Properties predicted by machine learning for real and hypothetical materials (not calculations)

Ti2Ir2BiAs in Pm, Ge on As's site by ML-r2SCAN with HSE06 band edges (remark: further charges may be stable) → (0/-) acceptor level below the conduction band 1.25 eV
Ba₂Rh₂Ge in C2/c by ML-DFT-r2SCAN → mean imaginary dielectric constant ε₂ due to interband transitions at wavelengths of 800 to 2500 nm 23.5
Al₂PtZn₂ in P4/mbm by ML-DFT-r2SCAN → electrical resistivity times electron MFP 16.2 ×10⁻¹⁶ Ω m²
BeTe in P4₂/mnm, Nᵢ by ML-r2SCAN+rVV10, against HSE06's band edges → distance of the deepest charge transition level from the closer band edge 0.70 eV